# Output of a DFT surrogate (not first-principles results)

According to ML-DFT-r2SCAN, Rb6AgO in C2/c has a room-temperature resistivity of 24.6 μΩ-cm.

At the ML-PBEsol+SOC level, YbAg in Pm-3m shows a room-temperature resistivity of 8.8 μΩ-cm.